Estimated by a model fitted to DFT

At the ML-r²SCAN+rVV10 level, Fm-3m Cu(100) on Pm-3m CsPbBr3(110) (remark: this method failed a lab check: work of separation) shows an ideal work of separation of 0.65 J m-2. According to ML-r²SCAN+rVV10, a LiPb(11-20)/cubic NbN(100) stack has an ideal work of separation of 1.12 J m-2. According to ML-r²SCAN+rVV10, a FePd(101)/CaCrO4(100) stack (remark: this method failed a lab check: work of separation) has an ideal work of separation of 1.11 J m-2. According to ML-r²SCAN+rVV10, an YNi2(111)/ScB2(10-11) stack has an ideal work of separation of 3.22 J m-2. According to ML-r²SCAN+rVV10, a NiSb(10-11)/CdSnAs2(100) stack (remark: this method failed a lab check: work of separation) has an ideal work of separation of 1.36 J m-2. At the ML-r²SCAN+rVV10 level, a Ca3Ti2O7(100)/KMgH3(100) stack shows an ideal work of separation of 0.47 J m-2. At the ML-r²SCAN+rVV10 level, P4/mmm NbRu(101) on C2/m Pt3Si(11-1) shows an ideal work of separation of 4.41 J m-2. At the ML-r²SCAN+rVV10 level, P63/mmc Ti2GaN(0001) on Fm-3m Cs2TeBr6(111) (remark: this method failed a lab check: work of separation) shows an ideal work of separation of 1.77 J m-2. At the ML-r²SCAN+rVV10 level, Pm-3m PrMg(111) on I4/mmm KAgO(101) (remark: this method failed a lab check: work of separation) shows an ideal work of separation of 1.26 J m-2. At the ML-r²SCAN+rVV10 level, P21/m TaSe3(001) on I4/mcm Pt3Ge(112) shows an ideal work of separation of 1.36 J m-2. According to ML-r²SCAN+rVV10, a Ta(100)/InSb(100) stack (remark: this method failed a lab check: work of separation) has an ideal work of separation of 2.84 J m-2. According to ML-r²SCAN+rVV10, Cmcm CaPtO3(010) on Pnnm RuAs2(010) has an ideal work of separation of 1.14 J m-2.